Estimated by a model fitted to DFT

Formula & Space group & Case & Method & Result \\
\hline
wurtzite GaN & P63mc & S on N's site next to interstitial Be & ML-predicted HSE06 & pair binding energy for p-type limit, E$_F$ = E$_v$ (energy released on pairing) -1.13 eV \\
4H-carborundum & P6$_3$mc, No. 186 & phosphorus-for-silicon substitution next to a missing silicon atom & ML-predicted HSE06 & pair binding energy for P$_{Si}$ (q = +1) + v$_{Si}$ (q = -2) ⇌ (P$_{Si}$-v$_{Si}$) (q = -1) (energy released on pairing) 1.23 eV \\
o-hafnium(IV) oxide & Pca2$_1$, No. 29 & bromine-for-oxygen substitution next to a zirconium-for-hafnium substitution & ML-predicted HSE06 & pair binding energy for Br$_{O}$ (q = +1) + Zr$_{Hf}$ (q = 0) ⇌ (Br$_{O}$-Zr$_{Hf}$) (q = +1) (energy released on pairing) 0.03 eV \\
bixbyite In2O3 & Ia-3 & vacancy of In next to interstitial C & ML-estimated HSE06 & pair binding energy for neutral defects (energy released on pairing) 5.73 eV \\
diamond cubic elemental silicon & Fd$\bar{3}$m, No. 227 & lithium interstitial defect next to a nickel interstitial defect & estimated HSE06 & pair binding energy for n-type limit, E$_F$ = E$_c$ (energy released on pairing) 0.08 eV \\
zinc blende indium monophosphide & F$\bar{4}$3m, No. 216 & nitrogen-for-phosphorus substitution next to a tin-for-indium substitution & ML-estimated HSE06 & pair binding energy for N$_{P}$ (q = 0) + Sn$_{In}$ (q = +1) ⇌ (N$_{P}$-Sn$_{In}$) (q = +1) (energy released on pairing) -0.08 eV \\
beta-gallium sesquioxide & C2/m, No. 12 & barium-for-gallium substitution next to a germanium-for-gallium substitution & ML-predicted HSE06 & pair binding energy for Ba$_{Ga}$ (q = +1) + Ge$_{Ga}$ (q = +1) ⇌ (Ba$_{Ga}$-Ge$_{Ga}$) (q = +2) (energy released on pairing) -0.02 eV \\
α-quartz silicon(IV) oxide & P3$_2$21, No. 154 & magnesium-for-silicon substitution next to a tellurium-for-oxygen substitution & estimated HSE06 & pair binding energy for Mg$_{Si}$ (q = 0) + Te$_{O}$ (q = 0) ⇌ (Mg$_{Si}$-Te$_{O}$) (q = 0) (energy released on pairing) 5.01 eV \\